The ML-estimated band gap energy of BeCN2 (I-42d) equals 5.44 eV.

IIRC the ML-estimated forbidden gap of Sr5Cu6S7O4 is around 1.38 eV.

pretty sure the ML-estimated E_g of CaC2N2O2 is 5.8 electron volts

ordered K1.5Rb0.5O -> ML-estimated thermal conductivity: 0.0181 W/(cm K)

The ML-estimated lattice thermal conductivity κ_L characteristic of ZrGdBi is 3.9 W m⁻¹ K⁻¹.

In the case of SrSn0.12Ti0.88O3 [P4mm], the room-temperature ML-estimated a-axis lattice constant is 3.039 Å.

This thesis concerns K0.3Na0.7Se2As, which has an ML-estimated band gap of 2.03 eV.

InNiSe2 (Ibam) (RT): ML-estimated room-temperature thermal conductivity = 2.1 W/(m K)

Figure 3. Structure of RbH2ClO5, whose ML-estimated thermal conductivity k is 0.73 W m⁻¹ K⁻¹.

Q: What is the ML-estimated lattice parameter a of Li9Cr0.45Ga2.55P8O29 [P-3c1]?
A: 9.58 Å.

We note that Ag8SiSe6 has an ML-estimated formation enthalpy of -0.11 eV atom⁻¹.

Y2Sn4N6C [P21/c] -> ML-estimated bulk modulus B: 66 GPa

Cs2MoSe4 has a room-temperature ML-estimated band gap of 2.11 eV.

Parameter used for CaNdMgO4 — ML-estimated linear thermal expansion coefficient: 9.4 ppm/K

KCd(ClO2)3: ML-estimated bandgap = 4.80 eV

fwiw the ML-estimated highest phonon frequency of Cu2VO3(AsO4) is 1054 cm⁻¹